# Predictions of a model fitted to DFT for real and hypothetical materials (not simulated directly)

At the ML-DFT-r2SCAN level, orthorhombic FeTh2N3 (Immm, orthorhombic) shows a resistivity–mean free path product (ρλ) of 40.9 ×10⁻¹⁶ Ω m².
According to ML-DFT-r2SCAN, hexagonal Pt2Ta9Se6 (P-62m, hexagonal) has a resistivity–mean free path product (ρλ) of 46.6 ×10⁻¹⁶ Ω m².
According to ML-DFT-r2SCAN, trigonal Mg2In2Fe3Co3Sn2 (P-3m1, trigonal) has a resistivity–mean free path product (ρλ) of 21.3 ×10⁻¹⁶ Ω m².
According to ML-r2SCAN+rVV10, monoclinic Th2ZrTe3 (P21/m, monoclinic) has a resistivity–mean free path product (ρλ) of 38.4 ×10⁻¹⁶ Ω m².